- triclinic Ca2ZnIn3GaS9 in No. 2, Ga–In antisite pair, charge: 0: ML-DFT (r2SCAN) energy to exchange two nearby atoms 0.10 eV